Output of a DFT surrogate for known or invented materials:

ML-r2SCAN run on HgSn(BO3)2(11-20) surface in R-3, no. 148 finished: surface energy = 0.9 J/m2
ML-r²SCAN+rVV10 run on Rb3Sr2SbO6 in C2/m, no. 12 finished: formation energy = -2.2 eV/atom
ML-r2SCAN run on PrRuSi2 in P21/m, (10-2) surface finished: work function = 3.4 eV
ML-HSE06 with spin–orbit coupling run on Cd0.4375Hg0.5625Te/Cd0.875Hg0.125Te heterojunction on a (001) Zn0.125Cd0.875Te substrate (remark: this method failed a lab check) finished: electron barrier from the first layer into the second = 0.5 eV
ML-r2SCAN run on Fe8Si8Mo7As3Ru4 in R3m, no. 160 finished: resistivity at 300 K = 78 μΩ cm
ML-r²SCAN+rVV10 run on La6Bi3S14 in P3, (10-10) surface finished: surface energy = 0.7 J/m2
ML-HSE06 run on sinoite (disilicon dinitride oxide), Al incorporated on the Si sublattice (Al_{Si}) (remark: further charges may be stable) finished: transition level above valence band (0/-1) = 0.8 eV
ML-r²SCAN with HSE06's shift run on amorphous Bi27Se73 (remark: a learned potential made the glass; this method failed a lab check) finished: estimated Tauc gap = 1.3 eV
ML-r2SCAN run on Ca2Au4AlGa3 in P-4m2 finished: formation energy = -0.6 eV/atom
ML-r²SCAN+rVV10 run on non-crystalline Al0.53Ca0.32Ba0.15O0.56N0.47 (remark: a learned potential made the glass) finished: density = 3.5 g/cm³
ML-r2SCAN run on aluminum sulfide (Al2S3) in R-3m, no. 166, (0001) surface finished: adsorption energy of H by r2SCAN = 1.4 eV
ML-r2SCAN run on SrAg2GeSe2O2(10-1) surface in C2, no. 5, from the bulk band edges finished: ionization potential = 5.0 eV
ML-r²SCAN+rVV10 run on ZrOTe in P4/nmm finished: bulk modulus = 53 GPa
ML-r²SCAN+rVV10 with HSE06 band edges run on KCl(001)/Mo(110) interface finished: electron barrier = 2.0 eV
ML-r²SCAN+rVV10 run on Ba2Ca4MgCd2Cl18(001) surface in P-1, no. 2 finished: surface energy = 0.3 J/m2
ML-r2SCAN run on TaW4Pb in P4/nmm, no. 129 finished: estimated band gap = 0.0 eV
ML-r²SCAN+rVV10 run on SrCa2Al2O6 in R-3m, Al and O on each other's sites, charge: 0 finished: energy to exchange two nearby atoms = 9.2 eV
ML-r2SCAN run on Zr6Ta6Ti3Cu3Ag2 in Imm2, no. 44 finished: formation energy = 0.0 eV/atom
ML-r²SCAN+rVV10 with HSE06 band edges run on Fd-3m ZnGa2O4(100) on Pnma SrCaGe(100) finished: valence offset (film less substrate) = -3.7 eV
ML-r2SCAN run on La8Ir24PdRh15(111) surface in Cmm2, no. 35 finished: surface energy = 2.1 J/m2
ML-r²SCAN with HSE06 band edges run on BiSbO4 in C2/c, Sr on O's site, in the growth that favours it most (remark: further charges may be stable) finished: formation energy with Fermi level in mid gap = 3.8 eV
ML-r²SCAN+rVV10 with HSE06 band edges run on film of HfO2(110) (Pca21) on MgSiAs2(001) (I-42d), fit 2 finished: valence offset (film less substrate) = -3.7 eV
ML-HSE06 run on CuAsO4 in C2/c, no. 15 finished: estimated band gap = 2.9 eV
ML-r2SCAN run on La3AlAg4 in P4/mmm, no. 123 finished: bulk modulus = 61 GPa
ML-r2SCAN run on hafnium oxide (HfO2) in I-42d, no. 122, (110) surface finished: ionization potential = 7.3 eV
ML-r²SCAN+rVV10 with HSE06 band edges run on corundum-type In2O3(0001)/Cu(001) interface finished: electron barrier = -0.3 eV
ML-r2SCAN run on Re7MnB16(10-10) surface in P-6m2, no. 187 finished: adsorption energy of O by r2SCAN = -1.1 eV
ML-r²SCAN+rVV10 run on Fm-3m PbS(100) on Pnma BaBr2(100) (remark: this method failed a lab check) finished: work of separation = 0.3 J/m²
ML-r2SCAN run on Pd4AuGa in Cmmm, no. 65 finished: shear modulus = 45 GPa
ML-r²SCAN+rVV10 run on OsB2(210)/Zr(0001) interface (remark: this method failed a lab check) finished: work of separation = 4.7 J/m²
ML-r2SCAN run on Ru in the Al matrix (T = 550 K) finished: free energy of segregation to grain boundaries = -0.5 eV
an ML model of a dielectric-dependent hybrid with spin–orbit coupling run on LaScO3/LaGa0.5In0.5O3 on AgNbO3(001) (remark: this method failed a lab check) finished: hole barrier from the first layer into the second = 0.1 eV